an ML model of the study of adsorption in HSE06+D4 (starting from r2SCAN+rVV10's structures) predicts that a (102)-oriented surface of zirconium cobalt arsenide ZrCoAs₂ (space group P4/nmm, no. 129) has an adsorption energy of S by HSE06+D4 of -2.0 eV. ML-RPBE predicts that the Sr₃Hf₃Co₂Cu₁₈W₃ (0001) surface (space group P-6, no. 174) has an adsorption energy of H by RPBE of -0.5 eV.